Learned estimates of DFT results for possibly hypothetical materials (not first-principles results).

With ML-DFT-r2SCAN, we obtain for the (211) surface of Y3Co2Al5 [P4/mbm] a surface energy σ of 1.50 J m⁻².

Calculations on MgSO4·H2O [C2/c] with ML-DFT-HSE06 yield an ε_inf of 2.35.

With ML-DFT-r2SCAN, we obtain for the V_O^× defect in Lu2W3O12 [R32] (O-rich limit) an E_f of 5.43 eV.

Calculations on a film of Ni(001) on Mo2N(101) with ML-r2SCAN+rVV10 (remark: this method failed a lab check) yield a reversible work per unit area to separate the interface into two free surfaces of 4.00 J m⁻².

Calculations on the Cr_Hf defect in ordered Hf0.75Ti0.25O2 [P-1] with ML-DFT-HSE06 (remark: further charges may be stable) yield an E(+/0) - E_VBM of 1.07 eV.

Calculations on a film of CuAu(101) on ZrSiO4(100) with ML-r2SCAN+rVV10 (remark: this method failed a lab check) yield a reversible work per unit area to separate the interface into two free surfaces of 0.75 J m⁻².

With ML-DFT-r2SCAN, we obtain for Sr4RhCu3 [Pmm2] a bulk modulus K of 32.7 GPa.

Calculations on ScPd2Ga/SiGe(001) with ML-r2SCAN with HSE06 band edges (remark: this method failed a lab check) yield an n-type SBH of 0.50 eV.